Estimates, from a fitted model

Columns: ML-estimated energy of formation [eV/atom]; ML-estimated volume per atom [Å³]
Cl1 Li1 O3, -0.78 12.67
Bi12 Ca1 O19, -1.37 16.30
CrP0.9215As0.0285, -0.61 12.66
B1 Cl1 O1, -1.89 18.66
Hf1 Ti2, -0.03 19.28
CuF [I41/amd], -1.21 13.31
Al1 Ru2, -0.31 13.68
Cs2 O22 W7, -2.22 14.46